These calculated values have been blurred a little, so none is exact

Crystal; Symmetry; Case; Theory; Remark; Result
4H-CSi; -; pair made of a Be dopant on a Si site and a F dopant on a C site; approximate HSE06; -; transition level above valence band (+1/-1) 2.66 eV
monoclinic HfO2; -; pair made of a Ba dopant on a Hf site and an In dopant on a Hf site; approximate HSE06; the host may rearrange around Ba_Hf–In_Hf(-1); transition level above valence band (-1/-3) 2.32 eV
HfZrO4; Pc; Ga on Hf's site next to Sc on Hf's site, an ordered alloy; approximate HSE06; the host may rearrange around Ga_Hf–Sc_Hf(0); transition level above valence band (0/-2) 1.62 eV
zinc-blende GaAs; F-43m; B on Ga's site next to a vacancy of Ga; approximate HSE06; B_Ga–v_Ga can rearrange into a lower defect; transition level above valence band (-1/-2) 0.74 eV